* molybdenum disilicide in contact with diamond (100): ML-r²SCAN interfacial energy 4.58 J/m2
* bilayer CoCl2: ML-r2SCAN+rVV10 (remark: this method failed a lab check) work of separation 0.207 J/m2
* amorphous SiO2/HfO2 with an oxide layer of 50% Nd and 50% Yb: ML-r²SCAN (remark: a learned potential made the glass; this method failed a lab check; the HfO2 is largely crystalline) threshold voltage shift -0.430 V
* C5H3CoN8NaO2 (#15): ML-r2SCAN+rVV10 hole effective mass 14.6 m0
* Mo6InTe6 bilayer: ML-r2SCAN+rVV10 (remark: this method failed a lab check) work of separation 0.350 J/m2
* Y8NiSe3S4 (R-3m): ML-r²SCAN modulus of rigidity (G) 48.9 GPa
* Zr (#194), dilute Pd dopant: ML-r²SCAN impurity solution energy relative to its pure element -0.47 eV
* orthorhombic antiperovskite Ba3SiO: ML-r2SCAN+rVV10, averaged at 300 K direction-averaged hole mass 0.46 m0
* NH4Cd(HPO4)(H2PO4) (#121): ML-r2SCAN+rVV10 bulk modulus 52 GPa
* Fm-3m Pd(111) on I-42d MgGeP2(101): ML-r2SCAN+rVV10 with HSE06 band edges (remark: this method failed a lab check) ΦBn 1.14 eV
* Hf3NbGeC3 (#62): ML-r²SCAN electron-phonon resistivity at 300 K 33.7 μΩ cm
* amorphous Sb72Ta28 oxide: ML-r²SCAN (remark: a learned potential made the glass) per-atom formation energy -2.04 eV/atom
* YPO4 (I41/amd), Zr on Y's site: ML-HSE06 (remark: further charges may be stable) (+1/0) defect level above the top of the valence band 5.17 eV
* Rh5Ir5Cu2 intermetallic (#12): ML-r²SCAN electron-phonon resistivity at 300 K 27.5 μΩ cm
* a-Ge41Se29Si16Te14: an ML model of a learned potential density 4.39 g/cc
* amorphous Te56La44 oxide: ML-r2SCAN+rVV10 (remark: a learned potential made the glass) density 5.69 g/cc
* Na2MgGeTe4 (I-4): ML-r2SCAN+rVV10 r2SCAN-BTE orientationally averaged lattice thermal conductivity at 300 K in the isotopically pure limit 0.53 W m-1 K-1
* thallium niobium oxide (TlNb3O8) (#59): ML-HSE06 optical dielectric constant 4.23
* strontium cobalt rhodium oxide (Sr2CoRhO6) (#12): ML-r2SCAN+U (remark: without LO-TO splitting) highest-frequency Γ mode without LO–TO splitting 697 1/cm
* CdIn2GeAs4 (#121), aluminum-for-germanium substitution (Al_{Ge}): ML-HSE06 (remark: further charges may be stable) (0/-1) defect level above the top of the valence band 0.02 eV
* thulium uranium oxide (Tm6UO12) (#148), vanadium-for-uranium substitution: ML-r2SCAN with HSE06 band edges (remark: further charges may be stable; 4f levels left out) (0/-1) defect level above the top of the valence band 1.22 eV
* Mg6Ti2Zn8Au3 intermetallic (#62): ML-r²SCAN predicted band gap 0.00 eV
* hafnium tantalum nitride (Hf2TaN2) (#129): ML-r²SCAN ΔHf -1.51 eV/atom
* Ge2TeSe (#160), nitrogen-for-selenium substitution (N_{Se}), growth conditions most conducive to defect formation: ML-r2SCAN+rVV10 with HSE06 band edges (remark: further charges may be stable) midgap formation energy 1.90 eV